Machine-learning estimates

compound, space group, theory, plasma energy [eV]
Fe2Ru2CuGa7, C2, ML-r2SCAN meta-GGA, 1.81
CaGa2Cu3AgPt, Pc, ML-r2SCAN meta-GGA, 5.12
La7RhPt4, Cm, ML-r2SCAN meta-GGA, 2.52
Ba8Al2Cu6P6Se, P3m1, ML-r2SCAN meta-GGA, 1.94
Mn4BiAs2, R-3m, ML-r2SCAN meta-GGA, 2.53
Ca2CuSn2, C2/m, ML-r2SCAN meta-GGA, 3.15
Y4SbAs2Te, P2/m, ML-r²SCAN+rVV10, 3.64
BaGaGeAl5, Imm2, ML-r2SCAN meta-GGA, 4.65
BaPtAuZn2, I4mm, ML-r2SCAN meta-GGA, 4.87
AgBi3, R-3m, ML-r²SCAN+rVV10, 7.12
DySbSi2, Cmcm, ML-r2SCAN meta-GGA, 4.73
Sr2MnBi4Pd3, Cmcm, ML-r²SCAN+rVV10, 3.32